Approximate values from a learned model for known or invented materials:

Crystal, Symmetry, System, Theory, Remark, Result
"amorphous silicon lutetium aluminum oxynitride (Lu/(Si+Lu+Al) = 0.3, Al/(Si+Lu+Al) = 0.17, N/(N+O) = 0.11)", -, -, ML-r2SCAN with HSE06's shift, a learned potential made the glass; this method failed a lab check, predicted Tauc gap 5.6 eV
Fe, "Fm-3m, no. 225", dilute solid solution of zinc, ML-DFT-r2SCAN, -, ΔH_sol (elemental solute reference) 0.2 eV
"R-3 MgPdF6(01-12) on P63mc AlN(0001)B, fit 2", -, -, ML-r2SCAN+rVV10, this method failed a lab check, work of interfacial separation 3.1 J/m2
a-Al0.62Ge0.17Si0.12B0.09O1.645, -, -, ML-r2SCAN+rVV10, a learned potential made the glass, ΔE_form -2.8 eV per atom